Output of a DFT surrogate for real and hypothetical materials:

Task: estimate the ML-r²SCAN result for Nb<sub>2</sub>CoSi<sub>3</sub> (P1, triclinic).
Answer: ρλ along the worst axis 41.8 ×10⁻¹⁶ Ω m²

Task: estimate the ML-r²SCAN result for Zr<sub>3</sub>ZnPb<sub>3</sub> (C2/m, monoclinic).
Answer: imaginary part of the interband dielectric function at 1 eV 30.7

Task: estimate the ML-r2SCAN + SOC result for C<sub>9</sub>H<sub>11</sub>Br<sub>3</sub>O<sub>2</sub> (Cc, monoclinic).
Answer: SOC-induced valence-band spin splitting 2.82 meV

Q: What does ML-r2SCAN + SOC give for RbSrGaF<sub>6</sub> (P4/mbm, tetragonal)?
A: The conduction-band spin splitting Δ<sub>c</sub> is 0.0 meV.

Task: estimate the ML-r2SCAN+U result for Ca<sub>2</sub>SnMoO<sub>6</sub> (I4/mmm, tetragonal).
Answer: effective mass of electrons in the (001) plane 2.56 m_0

Q: What does ML-r2SCAN shifted to the HSE06 gap give for BaIn<sub>4</sub>Se<sub>7</sub> (Pmn2<sub>1</sub>, orthorhombic)?
A: The 589 nm birefringence is 0.152.

Task: estimate the ML-r2SCAN + SOC result for Li<sub>4</sub>Ti<sub>7</sub>Mn<sub>7</sub>Br<sub>45</sub>F (R-3m, rhombohedral).
Answer: VB spin-splitting coefficient α 0.0000 eV Å

Q: What does ML-r²SCAN give for YZrFe (Cmcm, orthorhombic)?
A: The reflectivity at the dip is 50.2 %.

Q: What does ML-r²SCAN give for BaNiZnSn<sub>2</sub> (P4/nmm, tetragonal)?
A: The unscreened Drude plasma frequency ħω_p is 4.43 eV.

Task: estimate the ML-r²SCAN result for La<sub>3</sub>Sn (Pm-3m, cubic).
Answer: C<sub>12</sub> 30 GPa

Task: estimate the ML-r2SCAN shifted to the HSE06 gap result for CsBi<sub>4</sub>H<sub>13</sub> (I-4, tetragonal).
Answer: birefringence in the long-wavelength limit 0.032

Task: estimate the ML-r²SCAN result for Ag<sub>3</sub>Ru<sub>3</sub>GaO<sub>8</sub> (C2/m, monoclinic).
Answer: magnetic moment per atom 0.001 μB/atom